# Surrogate-model predictions for known or invented materials (not simulated directly)

| formula | symmetry | case | functional | result |
|---|---|---|---|---|
| IrAsO4 | Cmmm | (100) slab | ML-RPBE | *CO adsorption energy ΔE from RPBE -1.51 eV |
| LiV72Ge23N24 | Fmm2 | (010) surface | ML-RPBE | *H2O adsorption energy ΔE from RPBE -0.61 eV |
| TiSi2O6 | C2/c | (110) slab | an ML model of the study of adsorption in HSE06 (starting from r2SCAN's structures) | HSE06 adsorption energy of CO -0.28 eV |
| Y6CdNi3Te3C3Se | C2/m | (101) slab | an ML model of the study of adsorption in HSE06+D4 (starting from r2SCAN's structures) | Cl* adsorption energy ΔE_ads (hybrid DFT, HSE06+D4) -2.51 eV |
| Pd4Pt5 | I4/mmm | (001) slab | ML-RPBE | *OH adsorption energy ΔE from RPBE 0.68 eV |
| YGeZn4 | R3m | (10-11) slab | an ML model of the study of adsorption in HSE06+D4 (starting from r2SCAN's structures) | adsorption energy E_ads of COOH calculated using HSE06 with the D4 dispersion correction -1.40 eV |
| SrSi (strontium monosilicide) | Cmcm | (112) slab | ML-RPBE | *CO adsorption energy ΔE from RPBE -0.78 eV |
| Y4SnSb2Se | P2/m | (112) slab | ML-r2SCAN | energy of adsorption of OH (r²SCAN meta-GGA) -1.39 eV |
| RhZnB2 | Pmma | (100) slab | an ML model of the study of adsorption in HSE06 (starting from r2SCAN's structures) | HSE06 adsorption energy of H -0.50 eV |
| ZrNbFe2 | Fm-3m | (110) surface | an ML model of the study of adsorption in HSE06+D4 (starting from r2SCAN+rVV10's structures) | H* adsorption energy ΔE_ads (hybrid DFT, HSE06+D4) -1.11 eV |
| Ti5Au2B8 | Pmmm | (001) surface | an ML model of the study of adsorption in HSE06 (starting from r2SCAN's structures) | HSE06 adsorption energy of H -0.50 eV |
| TmAsS | Pnma | (100) slab | an ML model of the study of adsorption in HSE06 (starting from r2SCAN's structures) | HSE06 adsorption energy of F -0.32 eV |